Note: every value here is a machine-learned estimate of the named method's result; none was calculated or measured. Some random noise has been added.

Checked the surrogate DFT-r2SCAN solute segregation energy (energy with the dopant at its preferred interface site less that with it in the semiconductor) for the S_Si substitutional defect at the Ni$_{3}$Si/SiGe(001) interface (remark: an idealized interface) and got -2.3 eV.
For a film of Rh(111) on rock salt-structured MgO(110) with a sheet density of 5.6e14 Cl atoms per cm² at the interface (remark: this method failed a lab check: a work of adhesion's change between two substrates), the relaxed separation work expected from surrogate r2SCAN+rVV10 is 0.7 J m-2.
Surrogate DFT-r2SCAN predicts the segregation energy for Zn occupying one Si site at the Hf/Si(110) interface (remark: an idealized interface) to be about -1.91 eV.
In the case of a substitutional Nb impurity paired with a substitutional Au impurity (NbGe–AuGe) in germanium (Ge), the binding energy (positive if they attract) (between neutral defects) from surrogate DFT-HSE06 is about 0.9 eV.
Turning to an overlayer of Pt(001) on berlinite-structured GaPO$_{4}$(01$\bar{1}$2) with 1.1e15 Cl atoms per square centimetre at the buried interface (remark: not checked against measurements), the surrogate DFT-r2SCAN relaxed separation work (lower of the values for leaving the impurity on the film or on the substrate) amounts to 0.09 J m-2.
For the pair binding energy (neutral pair from neutral constituents, positive = bound) of a B–Co defect pair (B_i–Co_i) in wurtzite OZn (P63mc), surrogate DFT-HSE06 yields 2.1 eV.
Evaluating the complex binding energy (isolated defects minus complex) for neutral defects for boron replacing germanium next to bromine replacing silicon in zinc-blende SiGe (an ordered alloy) with surrogate DFT-HSE06 gives about 1.7 eV.
The short answer is that the surrogate r2SCAN+rVV10 relaxed film-substrate work of separation for NiAl(110)/ζ-Fe2N-structured V$_{2}$C(111) with Cl at a coverage of 0.55 ML between film and substrate (remark: this method has passed no lab check, and failed one on pairs that react) is 0.4 J m-2.
For reference, the surrogate DFT-HSE06 E$_{bind}$ (neutral pair from neutral constituents, energy released on pairing) for Bi on Si's site next to interstitial Ag in zinc-blende SiGe (F-43m, an ordered alloy) is 0.03 eV.
What does surrogate DFT-HSE06 give for the binding energy (positive if they attract) (between neutral defects) of the hydrogen–niobium complex (H_{Ge}–Nb_{Si}) in zincblende Si0.5Ge0.5 (ordered alloy)? about 3.1 eV.
The binding energy Eb for neutral pair from neutral constituents (positive means attraction) obtained with surrogate DFT-HSE06 for an Al_i-Cr_i pair in cuprite (red copper oxide) is about 2.7 eV.
The surrogate DFT-HSE06 value of the pair binding energy (neutral pair from neutral constituents, > 0 is attractive) for the Ru–Mn complex (Ruᵢ–Mn_Ge) in rutile germanium oxide (P4₂/mnm, No. 136) is about 3.6 eV.
Evaluating the binding energy (positive if they attract) (between neutral defects) for a pair made of a Be monovacancy and an O monovacancy in wurtzite BeO (P6$_3$mc) with surrogate DFT-HSE06 gives 6.81 eV.
Modelling the Rh(111)/Ta-terminated TaN(0001) (tungsten carbide type) interface with B at an areal density of 1.9 nm^-2 (remark: not checked against measurements) with surrogate DFT-r2SCAN, one finds that the relaxed work of adhesion is 6.0 J m-2.
For reference, the surrogate DFT-r2SCAN segregation energy (negative when the best interface site is more stable than a site inside the semiconductor) for the Sb-on-Si substitution where Tl meets Si(001) (remark: an idealized interface) is -1.23 eV.
